ML estimates for known or invented materials

According to ML-r2SCAN shifted to the HSE06 gap, orthorhombic Na2O2H2SeF4 [#51] has a refractive index n (λ = 589 nm) of 1.55. According to ML-r2SCAN, Ni2NbAg [Fm-3m] has an optical dielectric constant (real part, 633 nm) of 9.2. According to ML-HSE06, HfHTeBr [R3m] has an estimated lowest direct bandgap of 2.60 eV. At the ML-r2SCAN+rVV10 shifted to the HSE06 gap level, orthorhombic AlGa4Te17As9 [#43] shows a direct absorption edge (α = 1 μm⁻¹) of 1.28 eV. According to ML-r2SCAN, hexagonal Pt9ZnGe2 [#174] has a visible light transmittance of a 10 nm film of 11.8 %. At the ML-r2SCAN level, Sn3VMn4 [P4/mmm] shows an ε″ (interband, 1.5 eV) of 26.8. At the ML-r2SCAN+rVV10 with HSE06 band edges level, cubic indium phosphide (111)A on monoclinic Ag2SiS3 (10-1) shows a conduction band offset (InP relative to Ag2SiS3) of -0.46 eV. At the ML-r2SCAN level, tetragonal Sr2ZrHfN4 [#129] shows an atomic volume of 16.7 Å³/atom.